Machine-learning estimates, not calculations

[ML-r2SCAN+rVV10] CuPd(110) on YF3(010) (β-YF3 structure) (remark: this method failed a lab check: a work of adhesion's change between two substrates): work of interfacial separation per unit area = 0.46 J/m²
[ML-r2SCAN+rVV10] rhombohedral BaTiF6(10-10) deposited on tetragonal AgYTe2(001): interface separation energy = 0.62 J/m²
[ML-r2SCAN+rVV10] Pm-3n Nb3Pt(110) on R-3m YOF(0001) (remark: this method failed a lab check: work of separation): interface separation energy = 0.79 J/m²
[ML-r2SCAN+rVV10] TiSi2(010) (Fddd) deposited on SnSe(100) (Pnma) (remark: this method failed a lab check: work of separation): interface separation energy = 0.82 J/m²
[ML-r2SCAN+rVV10] I4/mcm V5Si3(100) on I4/mmm Ba2SnO4(001) (remark: this method failed a lab check: work of separation): interface separation energy = 1.52 J/m²
[ML-r2SCAN+rVV10] Pb(001)/VB(101) (remark: this method has passed no lab check, and failed one on pairs that react): work of interfacial separation per unit area = 1.69 J/m²
[ML-r2SCAN+rVV10] hexagonal Hf5Si3(10-10) deposited on rhombohedral RbPrSe2(10-14) (remark: this method failed a lab check: work of separation): interface separation energy = 1.42 J/m²
[ML-r2SCAN+rVV10] fcc Pt(111) deposited on tetragonal AgTaF6(001) (remark: this method failed a lab check: work of separation): interface separation energy = 0.89 J/m²
[ML-r2SCAN+rVV10] Fd-3m LaRh2(111) on P-62m Pd2Si(11-21): interface separation energy = 3.07 J/m²
[ML-r2SCAN+rVV10] cubic Mo3Ge(100) deposited on cubic BeSe(100) (remark: this method failed a lab check: work of separation): interface separation energy = 2.21 J/m²
[ML-r2SCAN+rVV10] β-Mo2N(101) deposited on orthorhombic Ag3Sn(001): interface separation energy = 3.19 J/m²
[ML-r2SCAN+rVV10] orthorhombic Nb2C(100) deposited on rhombohedral NaYS2(10-14) (remark: this method failed a lab check: work of separation): interface separation energy = 1.31 J/m²
[ML-r2SCAN+rVV10] Li(110)/MgWO4(010) (remark: this method failed a lab check: a work of adhesion's change between two substrates): work of interfacial separation per unit area = 1.24 J/m²
[ML-r2SCAN+rVV10] cubic La2Hf2O7(110) deposited on monoclinic PbTi3O7(100): interface separation energy = 1.36 J/m²
[ML-r2SCAN+rVV10] Pm-3m Sr3SnO(100) on P63/mmc Os(10-10): interface separation energy = 2.35 J/m²
[ML-r2SCAN+rVV10] tetragonal MnAl(001) deposited on perovskite GdScO3(110) (remark: this method failed a lab check: work of separation): interface separation energy = 1.64 J/m²
[ML-r2SCAN+rVV10] cubic AuZn(100) deposited on ZrSi2-type HfGe2(021): interface separation energy = 2.03 J/m²
[ML-r2SCAN+rVV10] L12 NbIr3(100) deposited on tetragonal AgIn5Se8(001) (remark: this method failed a lab check: work of separation): interface separation energy = 2.35 J/m²
[ML-r2SCAN+rVV10] tetragonal V5Si3(110) deposited on cubic PtSn2(110): interface separation energy = 2.66 J/m²
[ML-r2SCAN+rVV10] Pm-3m TiTc(100) on I-4 Cu2ZnSnSe4(001) (remark: this method failed a lab check: work of separation): interface separation energy = 3.23 J/m²
[ML-r2SCAN+rVV10] cubic TiC(100) deposited on rock-salt PaN(111): interface separation energy = 3.48 J/m²
[ML-r2SCAN+rVV10] tetragonal Zr3Ge(100) deposited on tetragonal Zr3Te(100): interface separation energy = 3.34 J/m²
[ML-r2SCAN+rVV10] P63/mmc Re(10-11) on P63/mmc Zr2InN(10-10): interface separation energy = 2.53 J/m²
[ML-r2SCAN+rVV10] Pm-3m SrTiO3(110) on Fd-3m ZnAl2S4(110): interface separation energy = 1.1 J/m²